Provenance: each value below was estimated by a machine-learned model emulating the named method, and none was calculated or measured. Some random noise has been added.

The surrogate HSE number for the binding energy of the complex for neutral pair from neutral constituents (> 0 is attractive) of the V_{Hf}–Pt_{Zr} pair in HfZrO4 (Pc, long-range-ordered alloy) is 0.6 eV.
System: the Ru_i–Ag_i complex in Ge; functional: surrogate HSE; E_b for neutral pair from neutral constituents (positive = bound): 0.84 eV.
Result for Ta (110)/molybdenum disilicide-type MoSi2 (001) with 3/4 ML of fluorine between film and substrate (remark: not checked against measurements), surrogate r²SCAN level, relaxed adhesion energy (work per area to split the interface, minimized over which surface keeps the impurity): 0.1 J m-2.
When the (Se_O + Sc_i) complex in anatase TiO2 is treated with surrogate HSE, the binding energy (positive if they attract) (between neutral defects) is 0.5 eV.
When the Ag (111)/α-MoB-type MoB (110) boundary decorated with boron impurities at 4.5e14 cm⁻² (remark: this method has passed no lab check, and failed one on pairs that react) is treated with surrogate r²SCAN+rVV10, the relaxed work of separation (cost per unit area of detaching the film, with the impurity on the more favourable face) is 2.21 J m-2.
Entry for an overlayer of In (101) on lithium niobate-type LiNbO3 (11-20) with a sheet density of 1.2e15 boron atoms per cm² at the buried interface (remark: this method failed a lab check: a work of adhesion's change between two substrates): surrogate r²SCAN+rVV10 impurity-modified work of separation = 0.5 J m-2.
